ML estimates for materials that may not exist (not simulated directly):

Calculations on UCa2Rb2Se6 [P-1] with ML-r2SCAN+rVV10 yield a heat of formation of -1.68 eV/atom.
Calculations on the InP–AlAs heterointerface grown on InP(001) with ML-HSE06 + SOC (remark: this method failed a lab check) yield a valence band lineup (InP measured from AlAs) of -0.07 eV.
With ML-r2SCAN meta-GGA, we obtain for C5H9N2O8Y [C2221] a clamped-ion permittivity ε∞ computed with the r2SCAN functional of 2.50.
Calculations on Cd2SrSb2 [Pnma] with ML-r2SCAN meta-GGA yield an electron band mass of 0.239 m₀.
With ML-r2SCAN+D3, we obtain for amorphous Te28Ga7Si28S37 (remark: a learned potential made the glass) an energy of formation per atom of -0.33 eV/atom.
Calculations on Ba2Sb2O7 [Imma] with ML-r2SCAN meta-GGA yield a static εr of 15.3.
With ML-r2SCAN meta-GGA, we obtain for Cu3Cd5ZnSi9As21 [Cmme] a static εr of 15.7.
Calculations on the (110) face of Au2Rh2RuFe2Mn [P4mm] with ML-r2SCAN meta-GGA yield a specific surface energy of 1.76 J/m2.